Values estimated by a neural network for real and hypothetical materials (not calculations)

crystal & space group & method & predicted E$_{g}$^dir [eV] \\
\hline
RbK2TeCl & Cmcm & ML-HSE06 hybrid DFT & 2.9 \\